Properties predicted by machine learning for known or invented materials (not simulated directly)

With ML-r2SCAN+rVV10, we obtain for the 1L-HfSe$_2$/IrTe$_2$ interface an ideal work of separation (unrelaxed) of 0.28 J/m².